A fitted model's guesses for known or invented materials (not calculations):

1. dimanganese arsenide [Pbcn, No. 60]: ML-r²SCAN (remark: without LO-TO splitting) highest zone-center phonon frequency 261 cm-1
2. CsBaSb [Pnma]: ML-r2SCAN+rVV10 (remark: without LO-TO splitting) highest zone-center phonon frequency 120 cm-1
3. CrZrF6 [Cmmm]: ML-r2SCAN+U (remark: without LO-TO splitting) highest zone-center phonon frequency 646 cm-1
4. TiMn2OF5 [Imma]: ML-r2SCAN+U (remark: without LO-TO splitting) highest zone-center phonon frequency 664 cm-1
5. CsSbO2 [C2/c]: ML-r2SCANh (remark: without LO-TO splitting) highest zone-center phonon frequency 658 cm-1
6. CoFeSe$_4$ [P2/m, No. 10]: ML-r2SCAN+rVV10 (remark: without LO-TO splitting) highest zone-center phonon frequency 291 cm-1
7. lutetium hydroxide [P$\bar{1}$, No. 2]: ML-r²SCAN (remark: without LO-TO splitting) highest zone-center phonon frequency 3775 cm-1
8. Na2Pt [Pn-3m]: ML-r²SCAN (remark: without LO-TO splitting) highest zone-center phonon frequency 199 cm-1
9. C$_{16}$H$_{12}$ClNO$_3$ [P1, No. 1]: ML-r2SCAN+rVV10 (remark: without LO-TO splitting) highest zone-center phonon frequency 3141 cm-1
10. Sc$_4$Ni$_7$Ge$_6$ [Im$\bar{3}$m, No. 229]: ML-r²SCAN (remark: without LO-TO splitting) highest zone-center phonon frequency 287 cm-1
11. SrCu$_2$Sn$_2$ [C2/m, No. 12]: ML-r²SCAN (remark: without LO-TO splitting) highest zone-center phonon frequency 196 cm-1
12. Mn$_5$Cr$_3$O$_{12}$F [P2$_1$, No. 4]: ML-r2SCAN+U (remark: without LO-TO splitting) highest zone-center phonon frequency 703 cm-1